Estimated by a model fitted to DFT

Calculations on a Ni3S2 (21-31) (R32)/NiB (010) (Cmcm) stack with surrogate r2SCAN+rVV10 yield an interface separation energy of 1.52 J m-2.
With surrogate r2SCAN+rVV10, we obtain for an Ac (111) (Fm-3m)/NaInSe2 (11-20) (R-3m) stack (remark: this method failed a lab check: work of separation) an interface separation energy of 1.92 J m-2.
With surrogate r2SCAN+rVV10, we obtain for I4/mmm SrGa4(112) on P-31m Ta2N(0001) an interface separation energy of 3.14 J m-2.
With surrogate r2SCAN+rVV10, we obtain for an Ir2Si (001) (Pnma)/YSi2 (10-10) (P6/mmm) stack an interface separation energy of 4.01 J m-2.
Calculations on C2/m Nb6C5(11-1) on P3121 BeF2(10-10) with surrogate r2SCAN+rVV10 (remark: this method failed a lab check: work of separation) yield an interface separation energy of 1.4 J m-2.
Calculations on a Rh (110) (Fm-3m)/CuI (110) (F-43m) stack with surrogate r2SCAN+rVV10 (remark: this method failed a lab check: work of separation) yield an interface separation energy of 1.73 J m-2.
With surrogate r2SCAN+rVV10, we obtain for a NiGe (011) (Pnma)/TmAu (111) (Pm-3m) stack an interface separation energy of 2.79 J m-2.
With surrogate r2SCAN+rVV10, we obtain for a Ni2B (101) (I4/mcm)/NiB (111) (Cmcm) stack an interface separation energy of 4.76 J m-2.
Calculations on a LaMg (110) (Pm-3m)/Mg2Si (111) (Fm-3m) stack with surrogate r2SCAN+rVV10 (remark: this method failed a lab check: work of separation) yield an interface separation energy of 1.32 J m-2.
With surrogate r2SCAN+rVV10, we obtain for a BeS (111)B (F-43m)/CuInO2 (01-12) (R-3m) stack an interface separation energy of 1.36 J m-2.
With surrogate r2SCAN+rVV10, we obtain for an Au (111) (Fm-3m)/GeO2 (10-11) (P3121) stack (remark: this method failed a lab check: work of separation) an interface separation energy of 1.19 J m-2.
With surrogate r2SCAN+rVV10, we obtain for a SrMg (110) (Pm-3m)/NbP (001) (I41md) stack an interface separation energy of 2.38 J m-2.